Task: estimate the ML-hybrid DFT (HSE06) result for Y3CoO6 (space group R-3, No. 148).
Answer: predicted bandgap energy 4.25 eV

Task: estimate the ML-hybrid DFT (HSE06) result for Hf3Ni3P4 (space group I-43d, No. 220).
Answer: predicted bandgap energy 1.03 eV

Task: estimate the ML-DFT (r2SCAN) result for a-Co87Y13 (remark: a learned potential made the glass; the modulus is about 15% above a fully relaxed glass's).
Answer: Young's modulus 117 GPa

Task: estimate the ML-hybrid DFT (HSE06) result for interstitial phosphorus (P_{i}) in Zn3Cd2Si5P10 (space group I-42d, No. 122) (remark: further charges may be stable).
Answer: donor level (1+/0) above E_v 1.05 eV

Task: estimate the ML-hybrid DFT (HSE06) result for a (10-10)-oriented ZnTe surface (space group P63mc, No. 186) (from the bulk band edges).
Answer: ionization energy 5.63 eV

Q: What does ML-r2SCAN+rVV10 with HSE06 band edges give for Ag(001) on SnO2(100) (rutile structure)?
A: The Φ_Bn is -0.58 eV.

Task: estimate the ML-r2SCAN+rVV10 result for a film of cubic lithium sulfide (110) on double perovskite tricalcium tungstate (001) (remark: this method failed a lab check).
Answer: ideal work of separation 1.20 J/m^2

Q: What does ML-DFT (r2SCAN) give for Ce2Zn5Sn (space group Cmcm, No. 63)?
A: The enthalpy of formation is -0.47 eV atom⁻¹.

Q: What does ML-r2SCAN+rVV10 give for a film of hexagonal niobium gallium carbide (0001) on monoclinic indium tantalate (010) (remark: this method failed a lab check)?
A: The ideal work of separation is 2.88 J/m^2.

Task: estimate the ML-r2SCAN+rVV10 result for the zirconium carbide (100)/molybdenum diselenide monolayer junction.
Answer: W_ad (unrelaxed) 0.56 J/m^2

Q: What does ML-r2SCAN+rVV10 give for a neutral silver vacancy (VAg) in Rb2AgAs (space group Cmcm, No. 63) (under silver-rich conditions)?
A: The energy of formation is 1.29 eV.

Q: What does an ML model of a dielectric-dependent hybrid+SOC give for the sodium tantalate/Ba0.5Pb0.5Zr0.5Ge0.5O3 heterojunction, pseudomorphic on SrTiO3(001) (remark: this method failed a lab check)?
A: The band offset VBM(NaTaO3) − VBM(Ba0.5Pb0.5Zr0.5Ge0.5O3) is -0.92 eV.

Task: estimate the ML-r2SCAN+rVV10 with HSE06 band edges result for the tantalum diselenide/arsenene monolayer junction (remark: this method failed a lab check).
Answer: Φ_Bn 1.68 eV

Q: What does ML-r2SCAN+U give for Ga4Se3SO8 (space group P1, No. 1)?
A: The predicted bandgap energy is 2.04 eV.

Q: What does ML-r2SCAN+rVV10 with HSE06 band edges give for the niobium nitride (100)/tungsten disulfide monolayer junction (remark: this method failed a lab check)?
A: The Φ_Bn is 0.24 eV.

Task: estimate the ML-DFT (r2SCAN) result for the (B_Si + Si_B) defect complex in Si2BP (space group I-42d, No. 122) (charge: 0).
Answer: antisite pair formation energy (nearby sites) 0.84 eV